- interface between Na(110) and YB-terminated aluminium diboride-type YB2(11−21): ML-r2SCAN+rVV10 (remark: this method failed a lab check) work of separation 1.11 J/m²